# A fitted model's guesses for possibly hypothetical materials (not first-principles results)

We ran ML-r2SCAN and r2SCAN+rVV10 on Ta(ClTeO3)(TeO3) (Cmc21) and found that its static ε_r is 24.
When HfTi7Re3Au(21-31) surface (P-62m) is calculated with ML-r2SCAN, the work function is 3.8 eV.
We ran ML-r2SCAN+rVV10 on Na3LuY2(P2S6)3 (P21) and found that its K_0 is 28 GPa.
When Pt2Mn3Au (P21/c) is calculated with ML-r2SCAN, the plasma energy is 2.8 eV.
When the (110) surface of Mg2Ga4MoAu (Fm-3m) is calculated with ML-r2SCAN, the work function is 4.0 eV.
When the (001) surface of Ca5Au3 (Pbca) is calculated with ML-r2SCAN, the surface energy γ is 0.6 J/m2.
We ran ML-r2SCAN on the (112) surface of Mn2RhSn (I-4m2) and found that its work function is 4.4 eV.
When BaCO3(101) deposited on cubic GaN(110) is calculated with ML-r2SCAN+rVV10 with HSE06 band edges, the VBO (BaCO3 relative to GaN) is -1.6 eV.
When the (010) surface of BaSe (Cmc21) is calculated with ML-r2SCAN, the surface energy γ is 0.4 J/m2.
We ran ML-r2SCAN+rVV10 on non-crystalline HfO2-BaO (molar ratio 67:33) (remark: a learned potential made the glass) and found that its density ρ is 7.7 g/cm³.
We ran ML-r2SCAN with hybrid band edges on amorphous Ga0.8Hf0.2O1.6 on GaN (remark: a learned potential made the glass; this method failed a lab check) and found that its conduction band discontinuity (Ga0.8Hf0.2O1.6 relative to GaN) is 0.7 eV.
When LiBr(100) deposited on AlSb(110) is calculated with ML-r2SCAN+rVV10 with HSE06 band edges, the VBO (LiBr relative to AlSb) is -3.2 eV.